README: all listed values are machine-learned estimates of what the stated method would give and should not be cited as calculations or measurements. Some random noise has been added.

Result for one Sc atom in an interstitial position at the Si(001) face beneath a layer of amorphous SiO2 (remark: an idealized interface; a learned potential made the glass), surrogate r2SCAN level, bulk-to-interface segregation energy: about -2.3 eV.
The surrogate r2SCAN work of separation for Pd(001) on HfO2(210) (polar orthorhombic hafnia structure) with 1.1e15 atoms/cm² of O where the two meet (remark: not checked against measurements) is 0.6 J/m2.
Surrogate r2SCAN | V3Ge on SiGe(001) with the Pt interstitial at the interface (remark: an idealized interface) | best-site segregation energy | -3.6 eV
Method: surrogate HSE06; property: binding energy (neutral pair relative to its separate neutral parts, positive if bound); structure: the Ta interstitial in the first coordination shell of the S_i defect in Si; value: about 0.5 eV.
The surrogate r2SCAN+rVV10 value of the relaxed work of separation (cost per unit area of detaching the film, with the impurity on the more favourable face) for the Au(001)/caesium chloride-type RuSi(110) interface with a sheet density of 1.3e15 H atoms per cm² (remark: this method has passed no lab check, and failed one on pairs that react) is 1.3 J/m².
For one Ti atom in an interstitial position at an interface site in the Ir/Si(111) stack (remark: an idealized interface), the segregation energy (final minus initial energy as the dopant leaves the semiconductor interior for the best interface site) expected from surrogate r2SCAN is -2.1 eV.
The value we adopt for the surrogate HSE06 neutral-pair binding energy (positive when the pair is more stable than its separate neutral parts) of one Te atom in place of a host S atom as a nearest neighbour of an interstitial H atom in zinc-blende ZnS is about 0.33 eV.
We consider MoN(10-10) (δ-MoN structure) coated with Y(0001), with 7.8 N atoms per square nanometre at the boundary (remark: not checked against measurements), for which the surrogate r2SCAN interfacial work of separation (both surfaces relaxed, impurity retained by the one that binds it more strongly) is 0.8 J/m².
If you need the segregation energy for the Ti interstitial at the Si(111) face beneath a layer of Y (hcp) (remark: an idealized interface), surrogate r2SCAN gives -0.70 eV.
